Crystal & Symmetry & System & Method & Remark & Result \\
\hline
ZnMg$_2$N$_2$ & I4/mmm & Mg-on-Zn antisite defect & ML-r²SCAN with HSE06 band edges & further charges may be stable & donor level (1+/0) above E$_v$ 0.11 eV \\
63.3Nb$_2$O$_5$–20.2Ta$_2$O$_5$–16.5WO$_3$ glass (mol%) & - & - & ML-r²SCAN with HSE06's shift & a learned potential made the glass; this method failed a lab check & predicted Tauc band gap 4.11 eV \\
amorphous Hf47Ta38Si15 oxide & - & - & ML-r²SCAN with HSE06's shift & a learned potential made the glass; this method failed a lab check & predicted Tauc band gap 4.98 eV \\
MgCsH$_3$ & Cm & - & ML-r²SCAN & - & static k value 8.2 \\
GdTaO4 & C2/c & (11-1) surface, from the bulk band edges & ML-r²SCAN & - & valence band maximum below the vacuum level 5.67 eV \\
Ga$_3$ZrSi & P2$_1$/m & - & ML-r²SCAN & - & heat of formation -0.34 eV per atom \\
Pd$_5$AgCo$_9$Nb & P2$_1$ & - & ML-r²SCAN & - & plasma energy 3.39 eV \\
ordered SnTe$_{0.2}$S$_{0.8}$ & Cc & neutral S vacancy, μ_S at the S-rich limit & ML-r²SCAN+rVV10 & - & E$_{form}$ 2.09 eV \\
Hf$_{0.55}$Si$_{0.45}$O$_{0.545}$N$_{0.97}$ glass & - & - & ML-r²SCAN with HSE06's shift & a learned potential made the glass; this method failed a lab check & predicted Tauc band gap 3.56 eV \\
ordered Tm$_2$Se$_{1.5}$S$_{1.5}$ & I2$_1$3 & - & ML-r²SCAN and r²SCAN+rVV10 & - & static k value 14.8 \\
ScY$_2$Na$_3$Te$_6$ & C2/m & - & ML-r²SCAN & - & mean κ$_{lat}$ at 300 K with no phonon–isotope scattering (r2SCAN phonon BTE) 1.84 W/(m K) \\
SnHf$_4$C$_2$S & P-4m2 & - & ML-r²SCAN & - & direction-averaged coefficient of linear thermal expansion (CLTE) at 300 K 7.3 ppm/°C \\